ML estimates for possibly hypothetical materials (not simulated directly).

GaAs0.8125Sb0.1875/Al0.9375Ga0.0625As heterostructure grown on InP(110) / ML-HSE06 + SOC (remark: this method failed a lab check) / barrier height for holes going from GaAs0.8125Sb0.1875 to Al0.9375Ga0.0625As 0.66 eV